{"compound": "Fe", "space_group": "Fm-3m", "system": "dilute Sb solute", "method": "ML-r2SCAN", "ΔH_sol (elemental solute reference) [eV]": 0.7}
{"compound": "C", "space_group": "P6_3/mmc", "system": "dilute Ni impurity", "method": "ML-r2SCAN+rVV10", "ΔH_sol (elemental solute reference) [eV]": 5.5}